Formula & Symmetry & Functional & Result \\
\hline
Rb2Ti3CN14O12 & C2/m & ML-r²SCAN & effective mass (holes) 8 m_e \\
ZrSbO$_4$ & P2$_1$/c & ML-r2SCAN+U & effective mass (holes) 2.3 m_e \\
BaHfO5Si & C2/c & ML-r²SCAN & effective mass (holes) 2.5 m_e \\
Na$_6$ICl$_5$ & C2/m & ML-r2SCAN+rVV10 & effective mass (holes) 2.7 m_e \\
RbAsCl$_4$ & C2/m & ML-r2SCAN+rVV10 & effective mass (holes) 4 m_e \\
La$_2$SiS$_4$Te & Pbcm & ML-r²SCAN & effective mass (holes) 0.8 m_e \\
N$_{14}$H$_{14}$O$_3$W & P$\bar{1}$ & ML-r2SCAN+rVV10 & effective mass (holes) 11 m_e \\
ZrDy$_2$O$_5$ & Pnma & ML-r²SCAN & effective mass (holes) 2.1 m_e \\
NH$_4$BiO$_2$ & P2$_1$/c & ML-r2SCAN+rVV10 & effective mass (holes) 1.3 m_e \\
OsTmSr$_2$O$_6$ & Fm$\bar{3}$m & ML-r²SCAN & effective mass (holes) 1.8 m_e \\
BaTlKO$_3$ & C2/c & ML-r²SCAN & effective mass (holes) 3 m_e \\
Y$_2$HgSe$_4$ & I$\bar{4}$ & ML-r2SCAN, averaged at 300 K, over all directions & avg. m$_h$* 0.9 m_e \\
ZnSbF$_5$ & Cc & ML-r²SCAN & effective mass (holes) 4 m_e \\
RbNaCeAtCl10 & Pccm & ML-r2SCAN+rVV10 & effective mass (holes) 13 m_e \\
Li$_2$ZnBr$_4$ (lithium tetrabromozincate) & Fd$\bar{3}$m & ML-r²SCAN & effective mass (holes) 1.6 m_e \\
Sm3(PO4)2(OH)3 & Pbcn & ML-r2SCAN+U & effective mass (holes) 8 m_e \\